Rough figures, taken from calculations and perturbed at random.

Approximate HSE puts the migration barrier in the (0 0 1) plane for Fe migration by the interstitial mechanism in InGaAs2 (P-4m2, ordered zinc-blende, charge +1, unpaired electrons: 3) (remark: The search reached its limit of time before it had tried every likely hop, so a lower path is likelier than usual) at about 0.9 eV.
In approximate r2SCAN+rVV10 with HSE06 band edges, the hole injection barrier associated with P63/mmc Zr(0001) on R-3 NaBiO3(0001) (remark: this method failed a lab check: a barrier's change between two metals on one substrate) is 3.59 eV.
Turning to N on O's site next to Y on Zr's site in monoclinic ZrO2 (P21/c) (remark: N_O–Y_Zr(+6) has rearranged away from the named sites; the host may rearrange around N_O–Y_Zr(+6); N_O–Y_Zr(+6) may not be converged; the host may rearrange around Y_Zr(+1)), the approximate PBE0 E$_{b}$ for (N$_\text{O}$–Y$_\text{Zr}$)[6+] from N$_\text{O}$[5+] + Y$_\text{Zr}$[+] (energy cost of separating the pair) amounts to about 0.8 eV.
According to approximate HSE06 + SOC, the conduction-band offset (second layer minus the first layer) for Al0.25Ga0.75As0.5625P0.1875Sb0.25/Ge on Ge(110) (remark: this method failed a lab check: barrier for electrons) equals -0.04 eV.
The approximate r2SCAN+rVV10 with HSE06 band edges data give the valence-band offset (bottom layer minus the top layer) for a vertical WSTe/hafnium diselenide heterostructure of monolayers (remark: unreliable, as it has next to no gap; this method failed a lab check: barrier for holes) as about -0.80 eV.
For a system consisting of a tellurium(10$\bar{1}$0) (P3$_{1}$21)/gallium germanium telluride (0001) (R$\bar{3}$m) stack, the approximate r2SCAN+rVV10 with HSE06 band edges conduction-band offset (film minus the substrate) is -0.35 eV.
The approximate HSE value of the dopant energy on the As sublattice deep inside GaAs, relative to the primary interface site for substitutional S on the As site at the Al$_{0.25}$Ga$_{0.75}$As/GaAs(001) interface (2D concentration of 1.56×10¹⁴ atoms per cm²) is about 0.1 eV.
Modelling C substituting for Ge or Si at the Ge/Si(110) heterointerface (2D concentration of 1.59×10¹⁴ atoms per cm²) with approximate HSE, one finds that the partitioning energy (bulk Ge minus bulk Si) is 0.15 eV.
